Re0.7Mo0.3 (P42/mnm) features an ML-estimated Debye temperature of 390 K.